Estimated by a model fitted to DFT

Within ML-predicted r2SCAN+rVV10, Ru(0001)/N-terminated Ti₃AlN(111) (antiperovskite structure) (remark: this method has passed no lab check, and failed one on pairs that react) is found to have a work of interfacial separation per unit area of 4.5 J/m².
Fm-3m Pd(111) on P4/mmm MnPt(110) was studied in ML-predicted r2SCAN+rVV10, where its interface separation energy equals 4.1 J/m².
BiInO₃(100) covered by Ca(111) was studied in ML-predicted r2SCAN+rVV10 (remark: this method failed a lab check: work of separation), where its interface separation energy equals 2.8 J/m².
Within ML-predicted r2SCAN+rVV10, Sr₃P₂O₈(0001) covered by NaBiO₃(0001) is found to have an interface separation energy of 1.4 J/m².
rhombohedral Ga₂O₃(0001) covered by TaB₂(101̄1) was studied in ML-predicted r2SCAN+rVV10 (remark: this method failed a lab check: work of separation), where its interface separation energy equals 1.3 J/m².
BiInO₃(100) covered by GaP(100) was studied in ML-predicted r2SCAN+rVV10, where its interface separation energy equals 1 J/m².
Within ML-predicted r2SCAN+rVV10, I4/mcm Zr2Si(001) on Fm-3m Ir2P(110) is found to have an interface separation energy of 4.7 J/m².
OsAs₂(010) covered by trigonal SiO₂(101̄0) was studied in ML-predicted r2SCAN+rVV10, where its interface separation energy equals 1.9 J/m².
Within ML-predicted r2SCAN+rVV10, FeRh(111) covered by Tm(101̄1) is found to have an interface separation energy of 3.8 J/m².
Within ML-predicted r2SCAN+rVV10, TiAl(101) on CaCO3(10−14) (calcite structure) (remark: this method failed a lab check: a work of adhesion's change between two substrates) is found to have a work of interfacial separation per unit area of 1 J/m².
PaIr₃(100) covered by HoS(100) was studied in ML-predicted r2SCAN+rVV10, where its interface separation energy equals 3 J/m².
LaCuOSe(100) covered by BaAg₅(101̄0) was studied in ML-predicted r2SCAN+rVV10 (remark: this method failed a lab check: work of separation), where its interface separation energy equals 1 J/m².
Within ML-predicted r2SCAN+rVV10, RuSi(110) covered by RhSi(110) (remark: this method failed a lab check: work of separation) is found to have an interface separation energy of 4.6 J/m².
CuAu(001) covered by Mo₂B(001) was studied in ML-predicted r2SCAN+rVV10, where its interface separation energy equals 4.3 J/m².
Within ML-predicted r2SCAN+rVV10, P63/mmc C(0001) on P4/nmm SmSF(001) (remark: this method failed a lab check: work of separation) is found to have an interface separation energy of 0.3 J/m².
Within ML-predicted r2SCAN+rVV10, LiZnP(110) covered by AlGaAs₂(100) [zincblende (110)] is found to have an interface separation energy of 1.7 J/m².
AlB₂(101̄1) covered by CoSn(202̄1) was studied in ML-predicted r2SCAN+rVV10, where its interface separation energy equals 2.3 J/m².
Ru(101̄0) covered by Tc(101̄1) was studied in ML-predicted r2SCAN+rVV10, where its interface separation energy equals 5.8 J/m².
CuZn(110)/Ni₂Si(101) (Co2Si structure) was studied in ML-predicted r2SCAN+rVV10 (remark: this method has passed no lab check, and failed one on pairs that react), where its work of interfacial separation per unit area equals 3.1 J/m².
Ge₂As₂Te₅(0001) covered by Mn₂Au(110) was studied in ML-predicted r2SCAN+rVV10 (remark: this method failed a lab check: work of separation), where its interface separation energy equals 1.1 J/m².
Mo₂GaC(0001) covered by TmTl(111) was studied in ML-predicted r2SCAN+rVV10, where its interface separation energy equals 3.2 J/m².
Cr₃Si(100) covered by NbB₂(101̄1) was studied in ML-predicted r2SCAN+rVV10, where its interface separation energy equals 4.2 J/m².
Within ML-predicted r2SCAN+rVV10, SiSe₂(110) covered by VH₂(110) (remark: this method failed a lab check: work of separation) is found to have an interface separation energy of 0.6 J/m².
GdTaO₄(001) covered by Ta(110) was studied in ML-predicted r2SCAN+rVV10 (remark: this method failed a lab check: work of separation), where its interface separation energy equals 2 J/m².